Neural-network predictions (not simulated directly):

With ML-r²SCAN, we obtain for crystalline CoAlN2 on amorphous HfO2 with 7 O/nm² between them (remark: a learned potential made the glass; this method failed a lab check) a metal gate effective work function of 4.75 eV.
Calculations on the (110) face of wurtzite-stannite Cu₂MgSiSe₄ (from the bulk band edges) with ML-r²SCAN yield an IP of 4.92 eV.
With ML-r²SCAN, we obtain for the Sn_Hf + Hf_Sn antisite pair in HfSn₃O₈ in No. 71 (charge: 0) a site-exchange energy for two neighboring atoms of -0.06 eV.
With ML-r²SCAN, we obtain for amorphous Al₂O₃–SiO₂–Sc₂O₃ (29 mol% Al₂O₃, 55.1 mol% SiO₂, 15.9 mol% Sc₂O₃) (remark: a learned potential made the glass) an energy of formation (E_form) of -3.16 eV/atom.
With ML-r²SCAN+rVV10, we obtain for Mg4ZnS5 in R3m an isotropic average of the lattice thermal conductivity tensor at 300 K without isotopic disorder (phonon Boltzmann equation, r2SCAN meta-GGA) of 17.6 W/(m K).
With ML-r²SCAN+rVV10 with HSE06 band edges, we obtain for the indium vanadate (010)/Ga₂AsP(100) [zincblende (110)] interface a valence band step from Ga₂AsP to InVO₄ of -3.02 eV.
With ML-r²SCAN, we obtain for La₂Ru₂Au₂C in No. 12 a G of 33.7 GPa.
Calculations on the Zn₀.₈₇₅Mg₀.₁₂₅O/gallium nitride interface, (0001) orientation, at the in-plane lattice constant of InN with ML-HSE06 + SOC (remark: this method failed a lab check) yield a valence band step from GaN to Mg₀.₁₂₅Zn₀.₈₇₅O of -0.18 eV.
Calculations on amorphous Co34B60Cr6 with ML-r²SCAN (remark: a learned potential made the glass) yield a formation energy relative to the pure elements of -0.02 eV/atom.
With ML-r²SCAN with HSE06 band edges, we obtain for a niobium vacancy defect in MgNb₂Co₃Bi₃ in No. 9 (growth conditions most conducive to defect formation) (remark: further charges may be stable) a formation energy for E_F in the middle of the band gap of 1.88 eV.
With ML-r²SCAN, we obtain for Ca₃Pd₂Al₂ in No. 166 a room-temperature resistivity of 21.1 μΩ·cm.
Calculations on In₅Pb₆I₁₅Cl₂ in No. 140 with ML-r²SCAN+rVV10 yield an electron band mass of 0.44 m₀.